# Approximate values from a learned model for materials that may not exist

compound & symmetry & theory & estimated E$_g$ (direct) [eV] \\
\hline
InGe$_3$N$_5$ & P2$_1$ & ML-r2SCAN & 1.88 \\